{"compound": "Al2(HAsO3)3", "space_group": "P63/m", "system": "at 300 K", "method": "ML-r²SCAN", "κph [W/m·K]": 4.4}
{"compound": "KBiF4", "space_group": "I41/a", "system": "at 300 K", "method": "ML-r²SCAN", "κph [W/m·K]": 1.21}